# Predictions of a model fitted to DFT for materials that may not exist

Calculations on NaScS2 in R-3m with ML-r²SCAN yield a mean energy of the longitudinal polar phonons of 44.3 meV. With ML-r²SCAN, we obtain for CaCuSeS in P21/c a mean energy of the longitudinal polar phonons of 25.7 meV. With ML-r2SCAN+rVV10 and r2SCAN, we obtain for Ba2YAgS6 in P21/m a mean energy of the longitudinal polar phonons of 26.3 meV. Calculations on ZnHfB2O6 in R-3, no. 148 with ML-r²SCAN yield a mean energy of the longitudinal polar phonons of 67.2 meV. Calculations on Ca4RbK3F12 in R-3m, no. 166 with ML-r²SCAN yield a mean energy of the longitudinal polar phonons of 36.4 meV. Calculations on AlIrZrMg in P-6m2, no. 187 with ML-r²SCAN yield a mean energy of the longitudinal polar phonons of 32.3 meV. Calculations on Ba4La2SbAsS12 in P21 with ML-r²SCAN yield a mean energy of the longitudinal polar phonons of 25.4 meV. With ML-r²SCAN, we obtain for ZnB5O7F3 in Fdd2, no. 43 a mean energy of the longitudinal polar phonons of 81.1 meV. Calculations on AgPdLaF6 in P1, no. 1 with ML-r²SCAN yield a mean energy of the longitudinal polar phonons of 34.7 meV. Calculations on LiRbS in P4/nmm, no. 129 with ML-r2SCAN+rVV10 and r2SCAN yield a mean energy of the longitudinal polar phonons of 33.4 meV. With ML-r²SCAN, we obtain for SnRh2MgO6 in R3, no. 146 a mean energy of the longitudinal polar phonons of 63.9 meV. With ML-r²SCAN, we obtain for W2ZrSO7 in P-1, no. 2 a mean energy of the longitudinal polar phonons of 68.9 meV.